These calculated values have been blurred a little, so none is exact.

The approximate HSE06 + spin-orbit coupling number for the valence band offset of GaAs₀.₈₇₅P₀.₁₂₅ with respect to Al₀.₉₃₇₅Ga₀.₀₆₂₅As of the junction between GaAs₀.₈₇₅P₀.₁₂₅ and Al₀.₉₃₇₅Ga₀.₀₆₂₅As grown on Al₀.₅₆₂₅Ga₀.₄₃₇₅As(110) is 0.6 eV.
Approximate dielectric-dependent hybrid + spin-orbit coupling puts the valence band offset of PbHfO₃ with respect to Ba₀.₅Pb₀.₅Sn₀.₅Ti₀.₅O₃ for PbHfO3/Ba0.5Pb0.5Sn0.5Ti0.5O3 on Ba0.5Pb0.5Sn0.5Ti0.5O3(001) at about 0.42 eV.
For a system consisting of In0.5Al0.375Ga0.125As0.125P0.875/In0.5Al0.5As0.5P0.5 on GaAs(001), the approximate HSE06 + spin-orbit coupling valence band offset of In₀.₅Al₀.₃₇₅Ga₀.₁₂₅As₀.₁₂₅P₀.₈₇₅ with respect to In₀.₅Al₀.₅As₀.₅P₀.₅ is -0.02 eV.
For a system consisting of the junction between In₀.₁₂₅Ga₀.₈₇₅As₀.₅P₀.₅ and In₀.₁₈₇₅Al₀.₈₁₂₅As₀.₅₆₂₅P₀.₄₃₇₅ grown on GaAs(001), the approximate HSE06 + spin-orbit coupling valence band offset of In₀.₁₂₅Ga₀.₈₇₅As₀.₅P₀.₅ with respect to In₀.₁₈₇₅Al₀.₈₁₂₅As₀.₅₆₂₅P₀.₄₃₇₅ is 0.4 eV.
Our approximate HSE06 + spin-orbit coupling estimate of the valence band offset of InP with respect to In₀.₇₅Al₀.₂₅P for the junction between InP and In₀.₇₅Al₀.₂₅P grown on InP(001) is 0.14 eV.
For the junction between Al₀.₆₂₅Ga₀.₃₇₅As₀.₇₅Sb₀.₂₅ and In₀.₁₈₇₅Al₀.₀₆₂₅Ga₀.₇₅As grown on GaAs(001), the approximate HSE06 + spin-orbit coupling valence band offset of Al₀.₆₂₅Ga₀.₃₇₅As₀.₇₅Sb₀.₂₅ with respect to In₀.₁₈₇₅Al₀.₀₆₂₅Ga₀.₇₅As is about 0.08 eV.
The valence band offset of GaSb with respect to GaAs₀.₁₂₅Sb₀.₈₇₅ obtained with approximate HSE06 + spin-orbit coupling for the junction between GaSb and GaAs₀.₁₂₅Sb₀.₈₇₅ grown on InAs(001) is 0.07 eV.
